Surrogate-model predictions

ML-predicted r2SCAN+rVV10 run on monoclinic MoO2(010) on top of cubic RhSi(100) finished: work of separation W_sep = 1 J/m2
ML-predicted r2SCAN+rVV10 run on monoclinic NbSb2(20-1) on top of hexagonal LiPd(10-10) finished: work of separation W_sep = 2.3 J/m2